Estimated by a model fitted to DFT

We ran ML-predicted HSE06 on a complex of B on the Hf site and Lu in place of one Hf atom in monoclinic HfO2 (P21/c) and found that its defect-pair binding energy for B_Hf(-2) + Lu_Hf(-1) → B_Hf–Lu_Hf(-3) is -0.14 eV. We ran ML-predicted HSE06 on Mg occupying one Si site and one F atom in an interstitial position on neighbouring sites in 4H-SiC (P63mc) and found that its energy gain upon Mg_Si(-2) + F_i(-1) → Mg_Si–F_i(-3) is -0.52 eV. When substitutional N complexed with an interstitial vanadium atom in c-Si is calculated with surrogate HSE06 hybrid DFT, the binding energy (positive if they attract) (N_Si(0) + vanadium_i(+1) → N_Si–vanadium_i(+1)) is 1.89 eV. We ran ML-predicted HSE06 on Re substituting for Si beside Mg in place of one Si atom in alpha-quartz SiO2 (P3221) and found that its binding energy (positive if they attract) (Mg_Si(-2) + Re_Si(0) → Mg_Si–Re_Si(-2)) is 0.41 eV. When the nearest-neighbour configuration of La substituting for Ga and one N atom in an interstitial position in wurtzite GaN is calculated with estimated HSE06, the energy lowering upon pairing, La_Ga(0) + N_i(+1) → La_Ga–N_i(+1) is -0.01 eV. When the Cu_Ga-Mo_Ga complex in β-Ga2O3 is calculated with ML-estimated HSE06, the binding energy (attraction positive) for Cu_Ga(-1) + Mo_Ga(+2) → Cu_Ga–Mo_Ga(+1) is 1.25 eV. When an O interstitial beside a Mn interstitial in α-Al2O3 is calculated with ML-predicted HSE06, the binding energy (positive if they attract) (Mn_i(+2) + O_i(0) → Mn_i–O_i(+2)) is 0.76 eV.